These calculated values have been blurred a little, so none is exact.

The short answer is that the approximate r2SCAN highest transition-state energy among solute hops for vanadium migration by the vacancy mechanism in TaC (Fm-3m, rock-salt, on Ta's site, paired with a vacancy of Ta) (remark: The lowest form has the vacancy as far from the guest as the definition allows, so they may repel, and be kept together only by the definition) is 4.18 eV.
When the (Te_As + Zn_Ga) complex in CuAu-I ordered InGaAs₂ (an ordered alloy) is treated with approximate r2SCAN, the Eb (Te_As• + Zn_Ga′ → (Te_As–Zn_Ga)×, isolated defects minus complex) is about 0.1 eV.
Density functional theory with approximate HSE06 puts the Eb (neutral pair from neutral constituents, isolated defects minus complex) for the (P_Ge + Sn_Ge) complex in zinc-blende SiGe (an ordered alloy) (remark: P_Ge–Sn_Ge(+1) can rearrange into a lower defect; Sn_Ge(0) can rearrange into a lower defect) at about 0.0 eV.
Note on the point defect V_Ca in cubic CaF₂ (remark: the host may rearrange around v_Ca(0)): (0/-1) charge transition level above the VBM with approximate r2SCAN is 0.8 eV.
The dopant segregation energy (interface minus Ge bulk) for the Ge/Si(001) heterojunction with Ga on an interfacial Ge or Si site (1.69×10¹⁴ per cm²), according to approximate r2SCAN, is about 0.1 eV.
In the approximate HSE06 description of migration of the ruthenium interstitial in rutile SnO₂ (P4₂/mnm, q=+2) (remark: At the highest saddle the closed shell isn't the lowest electronic state; If the spin changes on the way, to 2 unpaired electrons, the barrier in r2SCAN could be as low as 1.88 eV), the migration barrier for 3D diffusion is 2.5 eV.
Estimated solute-vacancy binding energy (positive when binding is favorable) for iridium-vacancy-assisted migration of iridium-site magnesium in Ir (approximate r2SCAN): -0.08 eV.
We report the approximate r2SCAN+rVV10 with HSE06 band edges band offset CBM(AlGaAs₂) − CBM(CdCN₂) for the AlGaAs₂(112) (P4̄m2) [zincblende (110)]/CdCN₂(112̄0) (R3̄m) interface as about -0.1 eV.
The approximate r2SCAN number for the dopant segregation energy (interface minus Ge bulk) of the Ge/Si(111) heterojunction with Zn on an interfacial Ge or Si site (1.95×10¹⁴ per cm²) is 0.1 eV.
The entry for Ni on amorphous ZrO2 (remark: a learned potential made the glass) records the approximate r2SCAN unrelaxed W_sep as about 1.9 J/m^2.
Within approximate HSE06, the (+1/0) charge transition level above the VBM for Zr on Al's site in wurtzite AlN (P63mc) comes to about 4.73 eV.
Result for Al on Ge's site next to Hf on Ge's site in α-quartz GeO2 (P3121), approximate PBE0 level, Eb (Al_Ge× + Hf_Ge× → (Al_Ge–Hf_Ge)×, isolated defects minus complex): -0.1 eV.
The approximate r2SCAN+rVV10 with HSE06 band edges result for the band offset CBM(HfSe₃) − CBM(GaSe) of HfSe3 on GaSe is about -1.16 eV.
